Neural-network predictions for known or invented materials:

ML-DFT (r2SCAN) run on H4C7Br2O (space group P21/m), absolute temperature 300 K finished: isotopically pure lattice thermal conductivity = 1.6 W/(m K)